Estimated by a model fitted to DFT

At the estimated r²SCAN+rVV10 level, hexagonal Ti₂AlC(0001) covered by cubic yttrium dodecaboride (111) shows an ideal work of separation of 8.38 J m-2.

According to estimated r²SCAN+rVV10, rhombohedral indium fluoride (011̄2) covered by orthorhombic Pd₃Te₂(021) (remark: this method failed a lab check: work of separation) has an ideal work of separation of 0.65 J m-2.

According to estimated r²SCAN+rVV10, hexagonal Y₅Si₃(101̄0) covered by hexagonal lutetium(101̄1) has an ideal work of separation of 2.53 J m-2.

According to estimated r²SCAN+rVV10, trigonal dititanium oxide (011̄1) covered by tetragonal ruthenium dioxide (101) has an ideal work of separation of 4.65 J m-2.

According to estimated r²SCAN+rVV10, cubic iron(110) covered by tetragonal pentatungsten trisilicide (101) has an ideal work of separation of 4.8 J m-2.

At the estimated r²SCAN+rVV10 level, monoclinic hafnium triselenide (001) covered by rhombohedral KPrO₂(101̄4) shows an ideal work of separation of 0.65 J m-2.

According to estimated r²SCAN+rVV10, tetragonal gold(I) bromide (001) covered by monoclinic arsenic telluride (100) has an ideal work of separation of 0.18 J m-2.

According to estimated r²SCAN+rVV10, orthorhombic BaPdS₂(110) covered by cubic lithium(110) (remark: this method failed a lab check: work of separation) has an ideal work of separation of 1.67 J m-2.